Estimated by a model fitted to DFT

With estimated HSE06, we obtain for Ba on Si moving with a neighbouring V_Si with charge 0 in SiC [P63mc] (4H) a hopping barrier for long-range diffusion of 5.55 eV.

Calculations on N substituting O and migrating via a O vacancy carrying total charge -1 in ZrO2 [P42/nmc] (tetragonal) with ML-r2SCAN yield an activation energy for migration of 2.29 eV.